## P63/mmc C(0001) on Cmcm Nb2B3(010)
ML-r²SCAN+rVV10 results
ΔΦ (film relative to the substrate): 0.3 eV